These calculated values have been blurred a little, so none is exact

compound, space group, case, theory, remark, result
α-Al2O3, -, vacancy on the O sublattice and substitutional Ge on the Al site on neighbouring sites, approximate HSE06, Ge_Al–v_O can rearrange into a lower defect, energy of the +3/+1 transition above the valence band top 2.26 eV
InGaZnO4, P2/m, "Sn_Ga-H_i complex, an ordered alloy", approximate HSE06, -, thermodynamic +2/0 level above the valence band 2.75 eV
zircon-type ZrSiO4, -, N in place of one O atom, approximate HSE06, -, "+1/0 level, VBM-referenced 1.19 eV"
"Hf0.5Zr0.5O2 in hafnia's polar orthorhombic form, with Hf and Zr in alternate (001) planes", -, nearest-neighbor pair of titanium at a hafnium site and aluminum substituting for zirconium, approximate HSE06, -, -1/-2 thermodynamic level (from VBM) 3.74 eV